β-Al0.5In0.5GaO3/β-Al0.25In0.5Ga1.25O3 on β-Ga2O3(001) | an ML model of a dielectric-dependent hybrid with spin–orbit coupling (remark: this method failed a lab check) | electron barrier from the first layer into the second: -0.2 eV
SnMgCu2TeS3 (Cm) | ML-DFT-r2SCAN | electronic permittivity by r2SCAN: 9
MoCr2YO6 (Cm) | ML-r²SCAN+U | hole mass: 6 m_e
Ir3Ba4 (C2/m) | ML-DFT-r2SCAN | predicted band gap: 0.0 eV
P3PdSi4 (Pmmm), P and Pd on each other's sites, charge: 0 | ML-DFT-r2SCAN | energy to exchange two nearby atoms: 1.5 eV
tetragonal Zr3GeO8(001)/tetragonal AlGaAs2(100) [zincblende (110)] | ML-r²SCAN+rVV10 with HSE06 band edges | valence offset (film less substrate): -3.8 eV
MoNi3 in contact with BAs(110) | ML-r²SCAN with HSE06 band edges (remark: this method failed a lab check) | electron barrier: 1.5 eV
Mg2PbF6 (P4/mmm) | ML-DFT-PBEsol | bulk modulus: 81 GPa
SbSi2 (P6_222), (10-12) surface plane | ML-DFT-r2SCAN | work function: 4.6 eV
Sb3Pt gate electrode on amorphous HfSiO4 | ML-DFT-r2SCAN (remark: a learned potential made the glass) | unrelaxed work of separation: 0.2 J/m²
InSbTe3 (P2_1/c), temperature: 300 | ML-DFT-r2SCAN | mean lattice thermal conductivity with one isotope of each element at 300 K by the Boltzmann equation in r2SCAN: 0.4 W/(m K)
glassy (Al2O3)0.603(SiO2)0.276(La2O3)0.121 | ML-r²SCAN+rVV10 (remark: a learned potential made the glass) | Young's modulus: 116 GPa
AgHfF6 (P312) | ML-DFT-HSE06 | electronic permittivity: 2.5
Sn3SiO8 (C2/c), (100) surface, from the bulk band edges | ML-DFT-HSE06 | ionization energy: 9.1 eV
GeAu2SiSe4 (Ibam), temperature: 300 | ML-r²SCAN+rVV10 | mean lattice thermal conductivity with one isotope of each element at 300 K by the Boltzmann equation in r2SCAN: 1.0 W/(m K)
glassy Si18Te72S10 (at.%) | ML-DFT-HSE06 (remark: a learned potential made the glass) | predicted gap without tail states: 1.5 eV
Ta5Pd4As4 (I4/m) | ML-DFT-r2SCAN | plasma frequency: 2.4 eV
body-centered cubic Ta, dilute P impurity | ML-DFT-r2SCAN | heat of solution from its element: -0.7 eV
C14H10Cl3NO4 (C2) | ML-evGW0 | predicted band gap: 5.8 eV
Mg0.25Zn0.75Se/In0.5Al0.0625Ga0.4375As heterojunction on InP(001) | ML-HSE06 with spin–orbit coupling (remark: this method failed a lab check) | electron barrier from the first layer into the second: -0.6 eV
crystalline Ti3HfN4 gate electrode on amorphous Al2O3 | ML-DFT-r2SCAN (remark: a learned potential made the glass; this method failed a lab check) | effective work function: 3.3 eV
C16H9MnO6 (P-1), (10-2) surface | ML-r²SCAN+rVV10 | ionization energy: 5.4 eV
Zn8Au3Cu (Fmmm), (001) surface plane | ML-DFT-r2SCAN | work function: 4.4 eV
Al0.125In0.875P/Al0.5625In0.4375As heterojunction on AlAs0.875Sb0.125(110) | ML-HSE06 with spin–orbit coupling (remark: this method failed a lab check) | electron barrier from the first layer into the second: 0.1 eV